Estimates, from a fitted model

For each compound: ML-estimated fundamental gap [eV]; ML-estimated dielectric constant; ML-estimated enthalpy of formation [eV/atom]; ML-estimated volume per atom [Å³ per atom]; ML-estimated thermal conductivity [W/(m K)]
Ba1.92Sr0.08V3HO9, 1.66 14.2 -2.7 13.5 1.52
BaTi$_{0.25}$Ce$_{0.75}$O$_{3}$, 3.63 32.0 -3.5 15.9 2.39
Ba$_{0.05}$Pb$_{0.95}$O$_{2}$, 1.71 19.0 -1.0 14.1 6.9
LuTa2NO5, 2.63 33.4 -3.0 11.8 2.47
O$_{7}$Pr$_{3}$V, 2.36 21.1 -3.4 14.5 1.27
Cs0.6Li1.4ZrTeO6, 4.06 17.1 -2.4 12.3 2.88
Ba$_{1.6}$Sr$_{0.4}$MgMoO$_{6}$, 2.67 19.7 -2.9 13.2 3.06
Tl$_{3}$Yb(PO$_{4}$)$_{2}$ [P2$_{1}$/m], 3.18 14.6 -2.4 15.9 1.89